Estimated by a model fitted to DFT

TaMoN(001)/TaSi2(10-11) by estimated r2SCAN+rVV10 => W_sep 1.83 J/m²
Sr2PdO3(001)/BaMg2As2(10-11) by estimated r2SCAN+rVV10 => W_sep 0.76 J/m²
P63/mcm Hf5Ge3(10-10) on Immm Ti3B4(001) by estimated r2SCAN+rVV10 => W_sep 3.55 J/m²
NiSi(001)/Hf(0001) by estimated r2SCAN+rVV10 => W_sep 4.54 J/m²
Ni3Sn4(001)/CaZn2As2(0001) by estimated r2SCAN+rVV10 (remark: this method failed a lab check: work of separation) => W_sep 1.06 J/m²
cubic TaN(100)/Tc(10-11) by estimated r2SCAN+rVV10 => W_sep 4.23 J/m²
GaSb(111)A/PbS(111) by estimated r2SCAN+rVV10 => W_sep 0.48 J/m²
I4/mcm TlInSe2(100) on P63mc ZnO(10-10) by estimated r2SCAN+rVV10 => W_sep 0.47 J/m²
YAg(100)/CuAu3(100) by estimated r2SCAN+rVV10 => W_sep 3.72 J/m²
Cu(110)/KLuS2(10-14) by estimated r2SCAN+rVV10 (remark: this method failed a lab check: work of separation) => W_sep 0.93 J/m²
Cu2WS4(001)/NaN3(01-12) by estimated r2SCAN+rVV10 => W_sep 0.25 J/m²
Li(110)/Nb2B3(010) by estimated r2SCAN+rVV10 => W_sep 2.1 J/m²